A fitted model's guesses for known or invented materials:

crystal  symmetry  case  theory  phonon thermal diffusivity [mm²/s]
BaIn2GeS6  P1  300 K  ML-r2SCAN  0.45
SrCd(TeO3)2  C2/c  at 300 K  ML-r2SCAN  0.73
Mn2ZrTh4O12  P4/nbm  at 300 K  ML-r2SCAN+U  1.86
Na3Ca2TaH6  Fddd  300 K  ML-r2SCAN  1.77
Sc2FeTeO6  P1  300 K  ML-r2SCAN+U  2.04
KBa2AlTe4  Pnma  300 K  ML-r2SCAN+rVV10  0.43
CaTiTeO6  P-31c  300 K  ML-r2SCAN  3.07
Cs3Ba3Po2Bi4N  R-3m  300 K  ML-r2SCAN+rVV10  0.61